crystal; symmetry; functional; ε_inf
BaAmO3; C2; ML-HSE06; 4.73